Surrogate-model predictions

Crystal	Method	Remark	Ideal work of separation (W_sep) [J m-2]
CaSb2O6 (10-12)/BiOF (001)	ML-estimated r2SCAN+rVV10	-	0.77
Co2MnSi (110)/YGa2 (10-11)	ML-estimated r2SCAN+rVV10	-	2.81
Hf3Ge (100)/Ti (0001)	ML-estimated r2SCAN+rVV10	-	3.89
R-3m Bi2Te2S(0001) on I4/mcm BaTe2(100)	ML-estimated r2SCAN+rVV10	-	0.37
Te2SO7 (010)/RbLaS2 (10-14)	ML-estimated r2SCAN+rVV10	-	0.24
Hf5Si3 (10-10)/Nb (110)	ML-estimated r2SCAN+rVV10	-	4.19
Si2N2O (100)/KLaTe2 (0001)	ML-estimated r2SCAN+rVV10	-	0.72
YGa2 (10-11)/NbGa3 (001)	ML-estimated r2SCAN+rVV10	-	2.51
SrF2 (111)/SnSe (010) [Cmcm]	ML-estimated r2SCAN+rVV10	-	0.28
CoPt (101)/LiO (0001)	ML-estimated r2SCAN+rVV10	this method failed a lab check: work of separation	0.96
Pd2Ge (11-21)/Al (111)	ML-estimated r2SCAN+rVV10	-	2.67
Hf (10-10)/PdCoO2 (01-12)	ML-estimated r2SCAN+rVV10	-	4.12
Ag3Sn (100)/MnTiO3 (0001)	ML-estimated r2SCAN+rVV10	this method failed a lab check: work of separation	0.92
NbRh3 (100)/cubic LaAlO3 (100)	ML-estimated r2SCAN+rVV10	this method failed a lab check: work of separation	2.75
Cu3Au (110)/hexagonal GaN (11-20)	ML-estimated r2SCAN+rVV10	this method failed a lab check: work of separation	1.8
tetragonal YSi2 (103)/AgInS2 (101)	ML-estimated r2SCAN+rVV10	this method failed a lab check: work of separation	0.92